Rough figures, taken from calculations and perturbed at random

With approximate HSE06, we obtain for N on O's site next to Ti on Hf's site in monoclinic HfO2 (P21/c) a +2/-1 level, VBM-referenced of 1.83 eV.

Calculations on a nearest-neighbor pair of sulfur substituting for carbon and a P_C substitution in 4H-SiC with approximate HSE06 (remark: at or just beyond a band edge in HSE06) yield a (0/-1) level measured from the valence band maximum of 3.45 eV.

Calculations on an O_i interstitial beside Hf replacing a Si atom in α-quartz SiO2 with approximate HSE06 (remark: Hf_Si–O_i(+1) is lower with its parts further apart) yield a transition level above valence band (+1/0) of 1.79 eV.

With approximate HSE06, we obtain for the B-on-Ga substitution and one N atom in an interstitial position on neighbouring sites in wurtzite GaN a thermodynamic +3/+2 level above the valence band of 0.64 eV.

Calculations on one Al atom in place of a host Zr atom and W at a site normally held by Hf on neighbouring sites in HfZrO4 (Pc) (an ordered alloy) with approximate HSE06 yield a ε(+1/0) referenced to the valence band edge of 3.46 eV.

With approximate HSE06, we obtain for aluminum replacing a silicon atom next to a hydrogen interstitial in zircon, ZrSiO4 a thermodynamic 0/-2 level above the valence band of 4.87 eV.

Calculations on a complex of beryllium on the gallium site and sulfur at an oxygen site in β-Ga2O3 with approximate HSE06 yield a ε(+3/+1) referenced to the valence band edge of 2.22 eV.

With approximate HSE06, we obtain for nitrogen replacing an oxygen atom in A-La2O3 (remark: the host may rearrange around N_O(+2)) a transition level above valence band (+2/0) of 2.42 eV.

Calculations on the nearest-neighbour configuration of the Ga_Mg substitutional defect and an interstitial H atom in rock-salt MgO with approximate HSE06 yield a ε(0/-2) − E_V of 6.78 eV.

Calculations on N occupying one O site adjacent to the Ca_La substitutional defect in rhombohedral LaAlO3 with approximate HSE06 yield an energy of the -1/-2 transition above the valence band top of 1.91 eV.

Calculations on a complex of a Be atom occupying a C site and Ge in place of one C atom in cubic diamond (C) with approximate HSE06 (remark: at or just beyond a band edge in HSE06) yield a transition level for +1/0 relative to the VBM of 0.31 eV.

With approximate HSE06, we obtain for a Mg atom occupying a Si site next to a vacancy on the N site in beta-Si3N4 a -2/-3 charge-state transition energy above the VBM of 5.28 eV.